Neural-network predictions for possibly hypothetical materials (not simulated directly).

## Sr4PbMn2O6S2 (R-3m, rhombohedral)
ML-r²SCAN results
hydrostatic bulk modulus: 77 GPa

## C10H24CdBr2N4O2 (P-1)
ML-r²SCAN+rVV10 results
hydrostatic bulk modulus: 12 GPa

## Ca5ScGe2As3Au (Pm, monoclinic)
ML-r²SCAN results
hydrostatic bulk modulus: 55 GPa

## MgCd2Te3 (Cmc21, orthorhombic)
ML-r²SCAN results
hydrostatic bulk modulus: 39 GPa